Approximate values from a learned model (not first-principles results)

[ML-r2SCAN meta-GGA] orthorhombic CeK₂O₃ (#62), temp. 300 K: lattice thermal conductivity κ_l in the c direction = 1.72 W m⁻¹ K⁻¹
[ML-r2SCAN+rVV10] triclinic ZnSrBaSb₂ (#1), temp. 300 K: lattice thermal conductivity κ_l in the c direction = 1.08 W m⁻¹ K⁻¹
[ML-r2SCAN+U] trigonal Ni₃GeO₅ (#162), temp. 300 K: lattice thermal conductivity κ_l in the c direction = 17.6 W m⁻¹ K⁻¹
[ML-r2SCAN meta-GGA] LaPO4 (I41/a), at 300 K: lattice thermal conductivity κ_l in the c direction = 4.9 W m⁻¹ K⁻¹
[ML-r2SCAN+U] Ba2ScWO6 (I4/mmm), at 300 K: lattice thermal conductivity κ_l in the c direction = 6.4 W m⁻¹ K⁻¹
[ML-r2SCAN meta-GGA] orthorhombic Nb₂Ba₃Li₆O₁₁ (#51), temp. 300 K: lattice thermal conductivity κ_l in the c direction = 1.89 W m⁻¹ K⁻¹
[ML-r2SCAN meta-GGA] monoclinic NbHoS₄ (#15), temp. 300 K: lattice thermal conductivity κ_l in the c direction = 2.72 W m⁻¹ K⁻¹
[ML-r2SCAN meta-GGA] rhombohedral Cd₄Se₃S (#160), temp. 300 K: lattice thermal conductivity κ_l in the c direction = 5.2 W m⁻¹ K⁻¹
[ML-r2SCAN+rVV10] triclinic ScPSe₂S₂ (#2), temp. 300 K: lattice thermal conductivity κ_l in the c direction = 0.89 W m⁻¹ K⁻¹
[ML-r2SCAN+U+rVV10] hexagonal NiCsCl₃ (#194), temp. 300 K: lattice thermal conductivity κ_l in the c direction = 3.7 W m⁻¹ K⁻¹
[ML-r2SCAN meta-GGA] orthorhombic Sr₂B₂O₅ (#64), temp. 300 K: lattice thermal conductivity κ_l in the c direction = 2.10 W m⁻¹ K⁻¹
[ML-r2SCAN+U] trigonal HfNiSeO₆ (#163), temp. 300 K: lattice thermal conductivity κ_l in the c direction = 4.5 W m⁻¹ K⁻¹
[ML-r2SCAN meta-GGA] Fr2ScF5 (P4/mmm), at 300 K: lattice thermal conductivity κ_l in the c direction = 1.35 W m⁻¹ K⁻¹
[ML-r2SCAN meta-GGA] monoclinic K₂TeO₃ (#14), temp. 300 K: lattice thermal conductivity κ_l in the c direction = 0.97 W m⁻¹ K⁻¹
[ML-r2SCAN+rVV10] monoclinic Ag₅In₅Be₃Mg₂Se₁₅ (#15), temp. 300 K: lattice thermal conductivity κ_l in the c direction = 0.69 W m⁻¹ K⁻¹
[ML-r2SCAN+rVV10] monoclinic Mg₅CaS₆ (#12), temp. 300 K: lattice thermal conductivity κ_l in the c direction = 6.7 W m⁻¹ K⁻¹